Estimates, from a fitted model

# ML-estimated enthalpy of formation from the elements [eV/atom]; ML-estimated melting point [K]
Cu12B4S13 -0.38 1138
TlB₁₅ 0.01 1895
MnAlF₆ -3.34 1062
Cs₁.₉₇Rb₀.₀₃RuCl₆ -1.54 746
Mn₂C -0.11 1650
TmMg2 -0.10 1163
Hg₂SF₄ -1.56 649
Eu₃CuBr₂Cl₉ -1.97 738